Surrogate-model predictions

HfO2 in Pca21, vacancy-mediated indium diffusion, polar orthorhombic, on Hf's site, paired with a vacancy of Hf, charge -5 by ML-predicted r2SCAN => migration enthalpy 2.32 eV
4H-SiC, complex of substitutional aluminum on the silicon sublattice and an extra, interstitial copper atom by surrogate HSE06 => binding energy (positive if they attract) (between neutral defects) 3.41 eV